{"compound": "amorphous Si61Al33Ti6 oxynitride with 34% N", "method": "ML-r2SCAN+rVV10", "remark": "a learned potential made the glass", "E-modulus [GPa]": 146}
{"compound": "a-Hf₁₅.₅Zr₁₂.₇Al₆.₂O₆₅.₆", "method": "ML-r2SCAN+rVV10", "remark": "a learned potential made the glass", "E-modulus [GPa]": 146}
{"compound": "amorphous germanium-tellurium-selenium (26 at.% Ge, 27 at.% Te and 47 at.% Se)", "method": "ML-r2SCAN+rVV10", "remark": "a learned potential made the glass", "E-modulus [GPa]": 16}
{"compound": "amorphous Si52Ca30Y18 oxynitride with 47% N", "method": "ML-r2SCAN+rVV10", "remark": "a learned potential made the glass", "E-modulus [GPa]": 113}